# Properties predicted by machine learning for materials that may not exist (not calculations)

When Ca vacancy in CaSr2O3 (space group Immm) (in the growth that favours it most) is calculated with ML-r2SCAN with HSE06 band edges (remark: further charges may be stable), the E$_{form}$ (E$_F$ at midgap) is 0.3 eV.

We ran ML-r2SCAN with HSE06 band edges on a $\mathrm{H_{i}}$ center in iron tetraphosphide (space group P2$_1$/c) (growth conditions giving the lowest defect formation energy) (remark: further charges may be stable) and found that its E$_{form}$ (E$_F$ at midgap) is 1.5 eV.

When a $\mathrm{Mg_{Te}}$ center in Mg$_2$TeSnO$_6$ (space group P2$_1$/c) (growth conditions giving the lowest defect formation energy) is calculated with ML-r2SCAN with HSE06 band edges (remark: further charges may be stable), the E$_{form}$ (E$_F$ at midgap) is 1.5 eV.

We ran ML-r2SCAN+rVV10 with HSE06 band edges on a $\mathrm{V_{Sb}}$ center in Mg$_4$Sb$_2$O (space group I4/mmm) (growth conditions giving the lowest defect formation energy) (remark: further charges may be stable) and found that its E$_{form}$ (E$_F$ at midgap) is 1.1 eV.

When a $\mathrm{V_{S}}$ center in osmium disulfide (space group Pnnm) (growth conditions giving the lowest defect formation energy) is calculated with ML-r2SCAN with HSE06 band edges (remark: further charges may be stable), the E$_{form}$ (E$_F$ at midgap) is 3.3 eV.

When Be on B's site in BN (space group P63/mmc) is calculated with an ML model of the study of a defect (r2SCAN+rVV10, against HSE06's band edges) (remark: further charges may be stable), the defect formation energy at mid-gap under the most favorable growth conditions is 1.5 eV.

We ran ML-r2SCAN+rVV10 with HSE06 band edges on a $\mathrm{Li_{Mg}}$ center in MgHg$_3$Se$_4$ (space group P$\bar{4}$3m) (growth conditions giving the lowest defect formation energy) (remark: further charges may be stable) and found that its E$_{form}$ (E$_F$ at midgap) is 0.4 eV.

When a $\mathrm{Zn_{In}}$ center in In$_6$MoO$_{12}$ (space group R$\bar{3}$) is calculated with an ML model of the study of a defect (r2SCAN, against HSE06's band edges) (remark: further charges may be stable), the defect formation energy at mid-gap under the most favorable growth conditions is 1.5 eV.

We ran ML-r2SCAN+rVV10 with HSE06 band edges on a $\mathrm{Gd_{i}}$ center in GdHS (space group P$\bar{6}$m2) (growth conditions giving the lowest defect formation energy) (remark: further charges may be stable) and found that its E$_{form}$ (E$_F$ at midgap) is 4.5 eV.

When interstitial H in Ca3Al3Ge2TaO14 (space group P321) is calculated with an ML model of the study of a defect (r2SCAN, against HSE06's band edges) (remark: further charges may be stable), the defect formation energy at mid-gap under the most favorable growth conditions is 0.6 eV.

We ran ML-r2SCAN+rVV10 with HSE06 band edges on a $\mathrm{Cr_{Mg}}$ center in MgAgP (space group P6$_3$mc) (growth conditions giving the lowest defect formation energy) (remark: further charges may be stable) and found that its E$_{form}$ (E$_F$ at midgap) is 1.0 eV.

We ran ML-r2SCAN with HSE06 band edges on a $\mathrm{N_{O}}$ center in BaAl$_4$O$_7$ (space group Pnma) (growth conditions giving the lowest defect formation energy) (remark: further charges may be stable) and found that its E$_{form}$ (E$_F$ at midgap) is 1.7 eV.

When a $\mathrm{F_{O}}$ center in Bi$_2$W$_2$O$_5$(WO$_3$)$_2$ (space group P2$_1$/c) (growth conditions giving the lowest defect formation energy) is calculated with ML-r2SCAN with HSE06 band edges (remark: further charges may be stable), the E$_{form}$ (E$_F$ at midgap) is 0.4 eV.

When Pb vacancy in Pb5(PO4)3Cl (space group P63/m) is calculated with an ML model of the study of a defect (r2SCAN, against HSE06's band edges) (remark: further charges may be stable), the defect formation energy at mid-gap under the most favorable growth conditions is 0.1 eV.

We ran an ML model of the study of a defect (r2SCAN, against HSE06's band edges) on Sn on Bi's site in Bi2(SO3)2(SO4) (space group C2/c) (remark: further charges may be stable) and found that its defect formation energy at mid-gap under the most favorable growth conditions is 0.6 eV.

We ran an ML model of the study of a defect (r2SCAN, against HSE06's band edges) on a $\mathrm{H_{Cl}}$ center in Am$_2$NHCl$_2$ (space group Ibam) (remark: further charges may be stable) and found that its defect formation energy at mid-gap under the most favorable growth conditions is 1.2 eV.

When a $\mathrm{Zn_{Cu}}$ center in copper(III) oxide (space group R$\bar{3}$c) is calculated with an ML model of the study of a defect (r2SCAN, against HSE06's band edges) (remark: further charges may be stable), the defect formation energy at mid-gap under the most favorable growth conditions is 1.3 eV.

When a $\mathrm{Mg_{In}}$ center in indium monosulfide (space group Pnnm) is calculated with an ML model of the study of a defect (r2SCAN, against HSE06's band edges, with one trapped carrier's self-interaction removed) (remark: further charges may be stable), the defect formation energy at mid-gap under the most favorable growth conditions is 1.4 eV.

We ran ML-r2SCAN with HSE06 band edges on a $\mathrm{Eu_{Ca}}$ center in Ca$_2$LaNbO$_6$ (space group R3) (growth conditions giving the lowest defect formation energy) (remark: further charges may be stable) and found that its E$_{form}$ (E$_F$ at midgap) is -0.3 eV.

We ran ML-r2SCAN+rVV10 with HSE06 band edges on a $\mathrm{V_{O}}$ center in LiPa$_2$TaO$_8$ (space group P$\bar{4}$2m) (growth conditions giving the lowest defect formation energy) (remark: further charges may be stable) and found that its E$_{form}$ (E$_F$ at midgap) is -1.5 eV.

When Cd vacancy in Cd5TeS4 (space group I-4m2) (in the growth that favours it most) is calculated with ML-r2SCAN+rVV10 with HSE06 band edges (remark: further charges may be stable), the E$_{form}$ (E$_F$ at midgap) is 1.5 eV.

When a $\mathrm{Co_{Al}}$ center in aluminum nitride (space group P6$_3$mc) is calculated with an ML model of the study of a defect (r2SCAN, against HSE06's band edges) (remark: further charges may be stable), the defect formation energy at mid-gap under the most favorable growth conditions is 2.3 eV.

When a $\mathrm{S_{N}}$ center in La$_3$Al$_6$In$_3$Te$_3$N$_{10}$ (space group P$\bar{1}$) (growth conditions giving the lowest defect formation energy) is calculated with ML-r2SCAN with HSE06 band edges (remark: further charges may be stable), the E$_{form}$ (E$_F$ at midgap) is 1.9 eV.

When a $\mathrm{S_{Al}}$ center in PbAl$_2$S$_3$ (space group P$\bar{3}$1m) (growth conditions giving the lowest defect formation energy) is calculated with ML-r2SCAN+rVV10 with HSE06 band edges (remark: further charges may be stable), the E$_{form}$ (E$_F$ at midgap) is 2.6 eV.

We ran ML-r2SCAN with HSE06 band edges on a $\mathrm{P_{S}}$ center in PtHfS$_4$ (space group P$\bar{3}$m1) (growth conditions giving the lowest defect formation energy) (remark: further charges may be stable) and found that its E$_{form}$ (E$_F$ at midgap) is 2.0 eV.

When Zr on Sr's site in SrZr4(AsO4)6 (space group R-3) (in the growth that favours it most) is calculated with ML-r2SCAN with HSE06 band edges (remark: further charges may be stable), the E$_{form}$ (E$_F$ at midgap) is 3.5 eV.

When O on S's site in SrSI (space group C2/m) is calculated with an ML model of the study of a defect (r2SCAN+rVV10, against HSE06's band edges) (remark: further charges may be stable), the defect formation energy at mid-gap under the most favorable growth conditions is 2.0 eV.

We ran an ML model of the study of a defect (r2SCAN, against HSE06's band edges, with one trapped carrier's self-interaction removed) on a $\mathrm{H_{i}}$ center in Hf$_2$WO$_6$F$_2$ (space group Cmm2) (remark: further charges may be stable) and found that its defect formation energy at mid-gap under the most favorable growth conditions is -0.3 eV.

We ran ML-r2SCAN with HSE06 band edges on a $\mathrm{Li_{Zn}}$ center in ZnBe$_2$Se$_3$ (space group Cc) (growth conditions giving the lowest defect formation energy) (remark: further charges may be stable) and found that its E$_{form}$ (E$_F$ at midgap) is -0.4 eV.

We ran ML-r2SCAN with HSE06 band edges on a $\mathrm{V_{Sr}}$ center in Sr$_3$Ca$_3$Mo$_4$O$_{18}$ (space group C2/c) (growth conditions giving the lowest defect formation energy) (remark: further charges may be stable) and found that its E$_{form}$ (E$_F$ at midgap) is 2.2 eV.

When a $\mathrm{Si_{N}}$ center in C$_9$H$_{18}$N$_4$O$_5$ (space group P2$_1$) (growth conditions giving the lowest defect formation energy) is calculated with ML-r2SCAN with HSE06 band edges (remark: further charges may be stable), the E$_{form}$ (E$_F$ at midgap) is 5.1 eV.

We ran ML-r2SCAN+rVV10 with HSE06 band edges on a $\mathrm{F_{S}}$ center in Ce$_6$Si$_4$S$_{17}$ (space group P$\bar{1}$) (growth conditions giving the lowest defect formation energy) (remark: further charges may be stable) and found that its E$_{form}$ (E$_F$ at midgap) is 0.9 eV.